The following values are all machine-learning estimates of the named functional's results, rather than calculations or measurements. Some random noise has been added.

In the ML-predicted r2SCAN description of a substitutional Be atom at the interface between TaN and Si(111) (remark: an idealized interface), the interface segregation energy is -2.2 eV.
For interstitial Na in the interfacial region of ZrSi2/Ge(111) (remark: an idealized interface), the dopant segregation energy expected from ML-predicted r2SCAN is about -1.15 eV.
Using ML-predicted r2SCAN, we find that the interfacial segregation energy for N at an interstitial site at the plane of contact between HfGe2 and Si(110) (remark: an idealized interface) is -2.08 eV.
As for BaSi6 on Si(001) with interstitial Zr at the interface (remark: an idealized interface), the segregation energy (energy change on moving the dopant from inside the semiconductor to its most stable interface site) with ML-predicted r2SCAN comes out at -1.62 eV.
The energy of segregation (dopant at the optimal interface site minus dopant in the semiconductor) that ML-predicted r2SCAN assigns to the Mn_i defect at the interface of Si(110) with an overlayer of PtSn4 (remark: an idealized interface) is about -1.68 eV.
The ML-predicted r2SCAN data give the bulk-to-interface segregation energy for S substituting for Si at the interface between W (bcc) and Si(111) (remark: an idealized interface) as -2.1 eV.
The ML-predicted r2SCAN result for the dopant segregation energy (positive if the dopant prefers the semiconductor interior to every interface site) of an extra Li atom between lattice sites at the plane of contact between amorphous Al2Mg2O5 and Si(001) (remark: an idealized interface; a learned potential made the glass) is about -1.04 eV.
The entry for the Ni_i defect at the boundary between Ge(110) and a film of ZrSi2 (remark: an idealized interface) records the ML-predicted r2SCAN dopant segregation energy (positive if the dopant prefers the semiconductor interior to every interface site) as -2.6 eV.
Result for Zr at an interstitial site at the interface of V3Ge (relaxed from COD 1538974) on Si(110) (remark: an idealized interface), ML-predicted r2SCAN level, interface segregation energy: -2.5 eV.
Next is an extra Cl atom between lattice sites at the plane of contact between YPt2 (relaxed from COD 2310882) and Si(001) (remark: an idealized interface), where ML-predicted r2SCAN puts the segregation energy (energy change on moving the dopant from inside the semiconductor to its most stable interface site) at about -2.66 eV.
In this work, the interfacial segregation energy for interstitial Ru at the buried interface of RuO2-covered Si(110) (remark: an idealized interface) at the ML-predicted r2SCAN level is -0.6 eV.
